| Compound | Method | Remark | Electron barrier from the first layer into the second [eV] |
|---|---|---|---|
| In0.125Al0.1875Ga0.6875As/Si0.5Ge0.5 on Ge(110) | ML-HSE06+SOC | this method failed a lab check | -0.18 |
| Zn0.125Cd0.625Mg0.25Te/Al0.1875In0.8125Sb grown on In0.75Ga0.25Sb(001) | ML-HSE06+SOC | this method failed a lab check | -0.44 |